Surrogate-model predictions

Compound	Method	Remark	Interface separation energy [J/m2]
cubic MgPd (100)/cubic rubidium fluoride (100) interface	ML-estimated r2SCAN+rVV10	this method failed a lab check: work of separation	0.4
cubic TiRe (111)/cubic cesium tellurium chloride (111) interface	ML-estimated r2SCAN+rVV10	this method failed a lab check: work of separation	1.34
cubic MgPd (110)/orthorhombic yttrium fluoride (010) interface	ML-estimated r2SCAN+rVV10	this method failed a lab check: work of separation	0.73
cubic thorium monotelluride (110)/tantalum nitride (10-10) [P-62m] interface	ML-estimated r2SCAN+rVV10	-	3.65
hexagonal lanthanum (0001)/rhombohedral RbPrSe₂ (0001) interface	ML-estimated r2SCAN+rVV10	this method failed a lab check: work of separation	0.4
cubic trimolybdenum silicide (111)/cubic aluminum (111) interface	ML-estimated r2SCAN+rVV10	-	3.9
hexagonal manganese antimonide (10-10)/cubic aluminum (100) interface	ML-estimated r2SCAN+rVV10	-	1.56
tetragonal zinc germanium arsenide (110)/orthorhombic Sr₂Sn (001) interface	ML-estimated r2SCAN+rVV10	-	1.28